Machine-learning estimates, not calculations

crystal, functional, remark, ideal work of separation [J m-2]
A15 Cr3Si (110)/tetragonal Ta2Ni (211) interface, ML-r2SCAN+rVV10, -, 5.42
P-3m1 Ti2O(0001) on R-3m B13C2(0001), ML-r2SCAN+rVV10, -, 6.08
cubic AlP (111)B/rhombohedral YOF (01-12) interface, ML-r2SCAN+rVV10, -, 0.84
C15 MgCu2 (111)/hexagonal CdSe (10-10) interface, ML-r2SCAN+rVV10, this method failed a lab check: work of separation, 1.25
antifluorite Na2O (111)/rhombohedral AgScO2 (0001) interface, ML-r2SCAN+rVV10, -, 1.54
fcc Pt (111)/D0a TaNi3 (001) interface, ML-r2SCAN+rVV10, -, 4.76
rhombohedral Ba2BiSbO6 (0001)/cubic Ar (111) interface, ML-r2SCAN+rVV10, -, 0.18
rhombohedral CuGaO2 (01-12)/TiO2 (101) [I41/amd] interface, ML-r2SCAN+rVV10, -, 0.63
Tl(0001) on NbB(010) (CrB structure), ML-r2SCAN+rVV10, "this method has passed no lab check, and failed one on pairs that react", 2.26
orthorhombic BiVO4 (001)/orthorhombic Li2PdO2 (001) interface, ML-r2SCAN+rVV10, -, 0.95
rock-salt KF (100)/tetragonal ZrO2 (001) interface, ML-r2SCAN+rVV10, -, 0.44
stannite Cu2CdSnTe4 (101)/rhombohedral RbSmO2 (0001) interface, ML-r2SCAN+rVV10, -, 0.59
cubic Ca3SnO (110)/cubic Mg2Sn (110) interface, ML-r2SCAN+rVV10, -, 1.15
P63/mmc LaSeF(0001) on Fd-3m Ge(111), ML-r2SCAN+rVV10, -, 0.91
γ′-Cu3Al (100)/hexagonal Na3Sb (10-10) interface, ML-r2SCAN+rVV10, this method failed a lab check: work of separation, 0.85
Fm-3m Al(100) on Pnma P2O5(100), ML-r2SCAN+rVV10, this method failed a lab check: work of separation, 0.29